crystal; symmetry; case; theory; result
C₁₃H₂₁Cl₂FN₂Pd(11̄0) surface; P1̄, #2; -; an ML model of the study of adsorption in HSE06+D4 (starting from r2SCAN+rVV10's structures); ΔE_ads(H₂O) at the HSE06-D4 level -0.58 eV
C₈H₄BrNO₃(120) surface; Pna2₁, #33; -; an ML model of the study of adsorption in HSE06+D4 (starting from r2SCAN's structures); HSE06+D4 adsorption energy of hydrogen -0.08 eV
ordered LiAg₂AsTe₀.₅S₃.₅(100) surface; Pm, #6; -; an ML model of the study of adsorption in HSE06+D4 (starting from r2SCAN's structures); ΔE_ads(CO) at the HSE06-D4 level -0.30 eV
Al₃As(101̄3) surface; P6₃/mmc, #194; -; ML-RPBE; RPBE-calculated oxygen adsorption energy ΔE_O* -1.62 eV
CuIn5Se4S4; F-43m; (110) surface; an ML model of the study of adsorption in HSE06 (starting from r2SCAN's structures); CO adsorption energy (HSE06) -0.47 eV
Sr2PdGa; R3m; (0001) surface; ML-RPBE; RPBE-calculated nitrogen adsorption energy ΔE_N* -0.22 eV
TaAl₃B₈Ir₈(0001) surface; P3̄1m, #162; -; ML-RPBE; RPBE-calculated hydrogen adsorption energy ΔE_H* -0.32 eV
Bi₄Pd₃(101̄) surface; C2/m, #12; -; an ML model of the study of adsorption in HSE06 (starting from r2SCAN's structures); ΔE_H* (HSE06) 0.31 eV